# Estimates from a network trained on simulations for real and hypothetical materials

Q: What does ML-RPBE give for the (1-10) surface of Zn13Be2 (P-1)?
A: The workfunction is 4.13 eV.

Q: What does ML-r²SCAN give for a (101)-oriented surface of tetragonal ThScSe (P4/nmm, No. 129)?
A: The workfunction is 3.12 eV.

Task: estimate the ML-r²SCAN result for a (001)-oriented surface of monoclinic SnCuW₂ (Pm, No. 6).
Answer: workfunction 4.57 eV

Q: What does ML-r²SCAN give for a (021)-oriented surface of orthorhombic PdCaF₂ (Cmcm, No. 63)?
A: The workfunction is 4.42 eV.

Task: estimate the ML-r²SCAN result for a (0001)-oriented surface of trigonal Zn₂Al₆Sc₃Yb (P3m1, No. 156).
Answer: workfunction 3.34 eV

Q: What does ML-r²SCAN give for the (10-11) surface of DyUN2 (R-3m)?
A: The workfunction is 2.72 eV.

Task: estimate the ML-r²SCAN result for a (103)-oriented surface of tetragonal WCrTi₂Ta₂ (P4/nmm, No. 129).
Answer: workfunction 4.46 eV

Q: What does ML-r2SCAN+rVV10 give for the (010) surface of Ta2MoSeS5 (Cm)?
A: The workfunction is 5.36 eV.